Estimated by a model fitted to DFT

| formula | functional | remark | ideal work of separation [J/m2] |
|---|---|---|---|
| orthorhombic TiGe2 (001)/orthorhombic Ge2ON2 (100) | estimated r2SCAN+rVV10 | this method failed a lab check: work of separation | 2.7 |
| cubic Rb2S (110)/hexagonal YSF (10-10) | estimated r2SCAN+rVV10 | - | 0.7 |
| cubic AuZn (110)/β-Co (110) | estimated r2SCAN+rVV10 | - | 3.2 |
| Pnma IrGe(001) on I-42d AgAlTe2(110) | estimated r2SCAN+rVV10 | this method failed a lab check: work of separation | 1.1 |
| P6/mmm VB2(10-12) on Fm-3m TbAs(100) | estimated r2SCAN+rVV10 | - | 2.5 |
| F-43m CuI(110) on R-3m RbSmS2(10-14) | estimated r2SCAN+rVV10 | - | 0.5 |
| cubic NdB6 (111)/trigonal NiTe2 (0001) | estimated r2SCAN+rVV10 | - | 0.7 |
| Im-3m Li(110) on F-43m ZnSe(110) | estimated r2SCAN+rVV10 | this method failed a lab check: work of separation | 1.2 |
| cubic Fe (111)/tetragonal Pd4S (110) | estimated r2SCAN+rVV10 | - | 3.6 |
| monoclinic MoO2 (100)/tetragonal Nb5Ge3 (101) | estimated r2SCAN+rVV10 | - | 2.8 |
| cubic LaPb3 (100)/cubic CaO (100) | estimated r2SCAN+rVV10 | this method failed a lab check: work of separation | 1 |
| R-3m RbErO2(10-14) on P21/m HfSe3(10-1) | estimated r2SCAN+rVV10 | - | 0.6 |
| tetragonal Ca4As2O (001)/chalcopyrite CuBS2 (101) | estimated r2SCAN+rVV10 | - | 1.4 |
| orthorhombic PtO2 (010)/orthorhombic RuSb2 (110) | estimated r2SCAN+rVV10 | - | 2.7 |
| Fm-3m Rh(111) on Pmc21 AlGaN2(110) [wurtzite (10-10)] | estimated r2SCAN+rVV10 | this method failed a lab check: work of separation | 2.7 |
| P6/mmm SrAg5(11-21) on P6/mmm NbAu2(10-11) | estimated r2SCAN+rVV10 | - | 2.4 |